Rough figures, taken from calculations and perturbed at random.

With the approximate r2SCAN with HSE06 band edges functional, the hole barrier for the Ru2Si/Si (001) metal-semiconductor junction, with Y segregation (remark: this method failed its lab check) works out to 0.64 eV.
The predicted hole barrier for amorphous Zr0.8Al0.2O1.9 on GaN (remark: a learned potential made the glass), using approximate r2SCAN with hybrid band edges, is about 1.1 eV.
Here the hole barrier for tetragonal FeNi (100) deposited on trigonal La2O3 (0001) (remark: this method failed a lab check: a barrier's change between two metals on one substrate) is given by approximate r2SCAN+rVV10 with HSE06 band edges as 3.40 eV.
Based on approximate r2SCAN with HSE06 band edges, the hole barrier for La2Ni3 on Ge(111) (remark: this method failed its lab check) is estimated at about 0.45 eV.
With approximate r2SCAN with HSE06 band edges, the hole barrier for HfNi2Si2 on AlSb(001) (remark: this method failed its lab check) is about 0.95 eV.
Approximate r2SCAN with hybrid band edges hole barrier for an a-Mg0.6P0.4O1.6/Si gate stack (remark: a learned potential made the glass; this method failed its lab check): 3.98 eV.
